ML estimates for real and hypothetical materials (not first-principles results):

Rb₂YbEuCr₄O₁₆ (space group C2, #5); ML-r2SCAN; hole effective mass: 19.9 m_e
Tl₂YP₂S₇ (space group C2/c, #15); ML-r2SCAN+rVV10, without spin-orbit coupling, averaged at 300 K, over all directions; direction-averaged hole mass: 1.89 m_e
HoSc₁₂Se₉N₇ (space group Pnnm, #58); ML-r2SCAN; hole effective mass: 0.54 m_e
Cs₂GeO₂S (space group C2/m, #12); ML-r2SCAN+rVV10; hole effective mass: 5.1 m_e
Ca₂Zn₂P₃ (space group C2/m, #12); ML-r2SCAN; hole effective mass: 0.44 m_e
MgBeGa₄Se₈ (space group P6₃/mmc, #194); ML-r2SCAN+rVV10; hole effective mass: 1.48 m_e
YBiSc₂(BO₃)₄ (space group R-3, #148); ML-r2SCAN; hole effective mass: 2.37 m_e
Sr₂CaO₃ (space group P6₃/mmc, #194); ML-r2SCAN; hole effective mass: 1.70 m_e
FrNa2Te3Sb2 (space group P-1); ML-r2SCAN; hole effective mass: 1.22 m_e
Cs₂Se₂ (space group Pbam, #55); ML-r2SCAN+rVV10; hole effective mass: 1.51 m_e
CsMgZn3As2Sb (space group Pmm2); ML-r2SCAN; hole effective mass: 0.46 m_e
Sc₂Ta₂Al₅H₉C₆O₂₃ (space group C2/m, #12); ML-r2SCAN+rVV10; hole effective mass: 6.9 m_e